Machine-learning estimates, not calculations

Within ML-estimated r2SCAN+rVV10, Zn(0001) on Ta-ended Ta2AlC(0001) (211 MAX structure) (remark: this method has passed no lab check, and failed one on pairs that react) is found to have a reversible work per unit area to separate the interface into two free surfaces of 3.54 J/m2.

Within ML-estimated r2SCAN+rVV10, CaAg(001) grown on NiAs(10-10) is found to have a work per unit area to separate the interface into two free surfaces of 1.97 J/m2.